# A fitted model's guesses (not calculations)

Compound & Symmetry & System & Method & Remark & Result \\
\hline
SrI2Ag & Cmcm & neutral point defect V(I), I-rich & ML-r²SCAN & - & defect formation energy 2.48 eV \\
NaRe2F11 & I4/mcm & - & ML-r²SCAN & - & bulk modulus B 24.7 GPa \\
Zr5CTe3(111) slab & C2/m & - & ML-r²SCAN & - & workfunction 3.38 eV \\
BaPdSb & P63/mmc & (0001) surface & ML-r²SCAN+rVV10 & - & surface energy per unit area 0.95 J/m² \\
GeNBr & R-3m & - & ML-r²SCAN+rVV10 & - & estimated band gap 1.68 eV \\
P21/m ZrSe3(001) on F-43m SiGe(110) & - & - & ML-r²SCAN+rVV10 & this method failed a lab check & work of interfacial separation 0.72 J/m² \\
Eu3In4Sn8Au3 & R-3m & - & ML-r²SCAN & - & heat of formation -0.39 eV/atom \\
melt-quenched amorphous S0.37Sb0.31Ge0.21Si0.11 & - & - & ML-r²SCAN+D3 & a learned potential made the glass & estimated bandgap energy with band tails omitted 1.38 eV \\
Ti (0001) (P63/mmc) on BeO (10-10) (P63mc) & - & - & ML-r²SCAN+rVV10 with HSE06 band edges & this method failed a lab check & electron barrier height 4.45 eV \\
In0.9375Al0.0625As0.875Sb0.125–In0.4375Ga0.5625As0.3125Sb0.6875 heterointerface, pseudomorphic on InAs(001) & - & - & ML-HSE06 with spin–orbit coupling & this method failed a lab check & valence band lineup (In0.9375Al0.0625As0.875Sb0.125 measured from In0.4375Ga0.5625As0.3125Sb0.6875) -0.40 eV \\
a-SiO2–crystalline RuW interface & - & - & ML-r²SCAN & a learned potential made the glass; this method failed a lab check & metal gate effective work function 4.39 eV \\
Ce2NpZn6Si3S11 & P1 & - & ML-HSE & - & estimated band gap 1.27 eV \\
AlGa3B2Mo3 & P2/c & - & ML-r²SCAN & - & heat of formation -0.28 eV/atom \\
melt-quenched amorphous gallium magnesium tantalum oxynitride (Ga0.47Mg0.39Ta0.14O0.738N0.472) & - & - & ML-HSE & a learned potential made the glass & estimated gap with tail states 3.41 eV \\
SrMg4NbCo2Sb12 & Cm & - & ML-r²SCAN+rVV10 & - & bulk modulus B 56 GPa \\
Na3SbTe4(100) slab & Pnma & - & ML-r²SCAN+rVV10 & - & surface energy per unit area 0.28 J/m² \\